Machine-learning estimates, not calculations

Crystal & Symmetry & System & Method & Remark & Result \\
\hline
rutile SnO2 & P42/mnm & nearest-neighbour configuration of interstitial Cu and the Ag-on-Sn substitution & surrogate HSE06 & shallow levels aren't counted & location of ε(+2/+1) above the valence band edge 0.11 eV \\
3C-SiC & - & nearest-neighbor pair of Ga at a Si site and Cl on the C site & estimated HSE06 & shallow levels aren't counted & transition level above valence band (+1/0) 2.07 eV \\
BN & F-43m & substitutional In on the B sublattice paired with a Re_B substitution & ML-estimated HSE06 & shallow levels aren't counted & ε(0/-1) referenced to the valence band edge 4.89 eV \\
SiGe, ordered as zinc blende (the real alloy is random) & - & substitutional Bi on the Ge sublattice paired with Ni substituting for Si & estimated HSE06 & shallow levels aren't counted & thermodynamic 0/-1 level above the valence band 0.53 eV \\
α-Al2O3 & - & F occupying one O site directly beside Re occupying one Al site & surrogate HSE06 & shallow levels aren't counted & 0/-1 ionization level above the VBM 6.49 eV \\
fluorite CaF2 & - & nearest-neighbor pair of a vacant fluorine site and a Cl_F substitution & ML-HSE06 & shallow levels aren't counted & +3/+2 level, VBM-referenced 0.67 eV \\
cubic Y2O3 & Ia-3 & As at a site normally held by Y and one Mg atom in place of a host Y atom on neighbouring sites & surrogate HSE06 & shallow levels aren't counted & energy of the -1/-3 transition above the valence band top 4.41 eV \\
monoclinic ZrO2 & - & arsenic replacing a zirconium atom paired with a V_O vacancy & ML-estimated HSE06 & shallow levels aren't counted & ε(-1/-2) above the valence band maximum 4.41 eV \\
hexagonal La2O3 & - & B_La-O_i complex & ML-predicted HSE06 & shallow levels aren't counted & +1/0 charge-state transition energy above the VBM 1.21 eV \\
monoclinic HfO2 & - & extra Cu atom between lattice sites directly beside a single Cu interstitial & ML-estimated HSE06 & shallow levels aren't counted & thermodynamic 0/-2 level above the valence band 5.13 eV \\
monoclinic Ga2O3 & - & complex of barium at a gallium site and an yttrium atom occupying a gallium site & ML-predicted HSE06 & shallow levels aren't counted & +1/0 thermodynamic level (from VBM) 1.01 eV \\
Si-I & - & pair made of Pd on a lattice site and vanadium in an interstitial position & ML-estimated HSE & shallow levels aren't counted & E(0/+1) - E_VBM 0.64 eV \\
sinoite (Si2N2O) & - & interstitial C with substitutional S on the N site as its nearest neighbour & estimated HSE06 & shallow levels aren't counted & energy of the +1/0 transition above the valence band top 2.9 eV \\
anatase TiO2 & I41/amd & Fe_Ti substitutional defect and Zn on the Ti sublattice on neighbouring sites & estimated HSE06 & shallow levels aren't counted & +3/+2 charge-state transition energy above the VBM 0.5 eV \\
2H-MoS2 & P63/mmc & single Be atom replacing Mo adjacent to a single Al atom replacing Mo & ML-predicted HSE06 & shallow levels aren't counted & ε(0/-1) referenced to the valence band edge 0.02 eV \\
diamond & - & extra, interstitial hydrogen atom beside a Cl_i interstitial & estimated HSE06 & shallow levels aren't counted & location of ε(0/-1) above the valence band edge 5.04 eV \\
HfSiO4 & I41/amd & first-neighbour pair formed by substitutional O on the Hf site and Cu occupying one Hf site & estimated HSE06 & shallow levels aren't counted & E(-4/-5) − E_VBM 4.68 eV \\
wurtzite GaN & - & nearest-neighbour pair of Sc on the Ga sublattice and interstitial Ni & estimated HSE06 & shallow levels aren't counted & +1/0 thermodynamic level (from VBM) 1.86 eV \\
rutile GeO2 & P42/mnm & substitutional tantalum on the germanium sublattice paired with zinc at a germanium site & surrogate HSE06 & shallow levels aren't counted & thermodynamic charge transition level (+1/0) from the valence band 0.39 eV \\
fluorite CeO2 & - & Li on Ce's site next to Te on O's site & estimated HSE06 & shallow levels aren't counted & transition level above valence band (+3/+1) 1.47 eV \\
zinc-blende GaP & - & C_Ga-N_P pair & ML-HSE06 & shallow levels aren't counted & ε(0/-1) referenced to the valence band edge 1.44 eV \\
zircon, ZrSiO4 & - & Ag_Si-Zn_Si complex & ML-estimated HSE06 & shallow levels aren't counted & -2/-3 thermodynamic level (from VBM) 2.11 eV \\
HfZrO4 & Pc & nearest-neighbour pair of one Ba atom in place of a host Zr atom and substitutional In on the Zr site, an ordered alloy & surrogate HSE06 & shallow levels aren't counted & E(0/-1) − E_VBM 0.92 eV \\
low quartz (SiO2) & - & substitutional beryllium on the silicon sublattice next to an oxygen atom at an interstitial site & ML-HSE06 & shallow levels aren't counted & transition level above valence band (-2/-4) 5.98 eV \\